ML estimates for known or invented materials.

an ML model of the study of adsorption in HSE06 (starting from r²SCAN+rVV10's structures) run on hexagonal CdTe(11-20) slab [P63mc] finished: HSE06 ΔE_ads(O) = 2.29 eV